the hexagonal Sr(10-10)/hexagonal LaBr<sub>3</sub>(10-11) interface was studied in ML-r2SCAN+rVV10 with HSE06 band edges (remark: this method failed a lab check), where its n-type Schottky barrier equals 0.56 eV.

PbAsSbTe glass (atomic ratio Pb:As:Sb:Te = 28:27:20:25) was studied in ML-r2SCAN with HSE06's shift (remark: a learned potential made the glass; this method failed a lab check), where its estimated E<sub>g</sub> (Tauc) equals 0.54 eV.

Within ML-HSE06+SOC, the junction between MgSSe (56.25% Se) and In<sub>0.1875</sub>Al<sub>0.8125</sub>As<sub>0.9375</sub>P<sub>0.0625</sub>, strained to GaAs (001) (remark: this method failed a lab check) is found to have a ΔE<sub>c</sub> (second layer relative to the first layer) of -0.12 eV.

Within ML-DFT-HSE06, MnAu<sub>4</sub>La (P4/mmm) is found to have an estimated E<sub>gap</sub> of 0.00 eV.

Within ML-DFT-r2SCAN, Er<sub>2</sub>Te<sub>4</sub>O<sub>11</sub> (C2/c) (remark: without LO-TO splitting) is found to have a maximum zone-center phonon frequency (no LO-TO splitting) of 800 cm⁻¹.

Within ML-DFT-r2SCAN, PdV<sub>15</sub> (P-6m2) (remark: without LO-TO splitting) is found to have a maximum zone-center phonon frequency (no LO-TO splitting) of 313 cm⁻¹.

Within an ML model of a dielectric-dependent hybrid+SOC, the junction between β-(Al<sub>0.375</sub>Ga<sub>0.625</sub>)<sub>2</sub>O<sub>3</sub> and β-(Al<sub>0.75</sub>Ga<sub>0.25</sub>)<sub>2</sub>O<sub>3</sub>, strained to β-Al<sub>0.5</sub>Ga<sub>1.5</sub>O<sub>3</sub> (010) (remark: this method failed a lab check) is found to have a ΔE<sub>c</sub> (second layer relative to the first layer) of 0.72 eV.

Within ML-r2SCAN+rVV10 with HSE06 band edges, the hexagonal PdTe(10-10)/cubic AlP(110) interface (remark: this method failed a lab check) is found to have an n-type Schottky barrier of 0.92 eV.

Within ML-DFT-r2SCAN, Zr<sub>4</sub>Zn<sub>3</sub>Ir (R3m) is found to have an estimated E<sub>gap</sub> of 0.00 eV.

Within ML-HSE06+SOC, the junction between MgZnO (25% Mg) and AlN, strained to GaN (0001) (remark: this method failed a lab check) is found to have a ΔE<sub>v</sub> (first layer relative to the second layer) of 0.41 eV.

In0.1875Ga0.8125As0.125Sb0.875/In0.0625Al0.9375As0.9375Sb0.0625 on GaAs(001) was studied in ML-HSE06+SOC (remark: this method failed a lab check), where its ΔE<sub>c</sub> (second layer relative to the first layer) equals 0.05 eV.

Within ML-DFT-r2SCAN, Ca<sub>2</sub>GaF<sub>7</sub> (Pnma) is found to have an enthalpy of formation of -3.67 eV/atom.

cubic RbH(100) covered by rhombohedral Ti<sub>2</sub>O<sub>3</sub>(01-12) was studied in ML-r2SCAN+rVV10 (remark: this method failed a lab check), where its work of interfacial separation equals 0.84 J m-2.

EuScO2 (R-3m) was studied in ML-DFT-r2SCAN, where its estimated E<sub>gap</sub> equals 0.00 eV.

Mg2Ga2Te3SeO (P-3m1) was studied in ML-r2SCAN+rVV10, where its direction-averaged phonon thermal conductivity of the isotopically pure crystal at room temperature from the Boltzmann transport equation with r2SCAN equals 3.6 W/m-K.

Within ML-DFT-r2SCAN, the BaCdO<sub>2</sub> (10-1) surface (C2/m) is found to have an E<sub>surf</sub> of 0.50 J m-2.

BaSrTeO (R3m) was studied in ML-r2SCAN and r2SCAN+rVV10, where its high-frequency dielectric constant ε<sub>∞</sub> equals 4.91.

Zn3GaB6PO12 (R3m) was studied in ML-DFT-r2SCAN (remark: without LO-TO splitting), where its maximum zone-center phonon frequency (no LO-TO splitting) equals 1127 cm⁻¹.

Pd2Pt3Ag (P-3m1) was studied in ML-DFT-r2SCAN, where its B<sub>0</sub> equals 209 GPa.

Within ML-RPBE, the La<sub>5</sub>Mg (21-31) surface (R32) is found to have a work function φ of 2.97 eV.

the junction between SrGeO<sub>3</sub> and NaSbO<sub>3</sub>, strained to La<sub>0.5</sub>Bi<sub>0.5</sub>AlO<sub>3</sub> (001) was studied in an ML model of a dielectric-dependent hybrid+SOC (remark: this method failed a lab check), where its ΔE<sub>v</sub> (first layer relative to the second layer) equals 1.06 eV.

the LiReO<sub>4</sub> (201) surface (P4<sub>2</sub>/nmc) was studied in ML-r2SCAN+rVV10, where its E<sub>vac</sub> − E<sub>VBM</sub> equals 8.36 eV.

Within ML-DFT-r2SCAN, BaSc2Si2O8 (Cm) is found to have a G of 49 GPa.

Within ML-r2SCAN+rVV10, CuAu(101) bonded to S-terminated 211 MAX-type Ti<sub>2</sub>SC(0001) (remark: this method failed a lab check) is found to have a work of separation (WoS) of 1.58 J m-2.